Machine-learning estimates, not calculations

Task: estimate the ML-estimated r²SCAN+rVV10 result for hexagonal potassium phosphide (10$\bar{1}$0) on a hexagonal InGaO$_{3}$(0001) substrate.
Answer: W$_{sep}$ 1.55 J/m²

Q: What does ML-estimated r²SCAN+rVV10 give for face-centered cubic gold(100) on a bcc chromium(100) substrate?
A: The W$_{sep}$ is 4.24 J/m².